Sc₄SbTe₄ (I4/m) by ML-r²SCAN+rVV10 → formation energy -1.30 eV/atom
Al0.25Ga0.75Sb/Al0.6875Ga0.3125Sb on GaSb(001) by ML-HSE06 with spin–orbit coupling (remark: this method failed a lab check) → electron barrier from the first layer into the second 0.25 eV
Ca(001) on Si-ended V3Si(111) (A15 structure) by ML-r²SCAN+rVV10 (remark: this method failed a lab check) → work of separation 1.89 J/m²
Cu₆Cd₂V₂Ba₃O₁₆ (P-1) by ML-r²SCAN, quasi-harmonic to first order → mean linear thermal expansion at 300 K by r2SCAN 11.5 10⁻⁶/K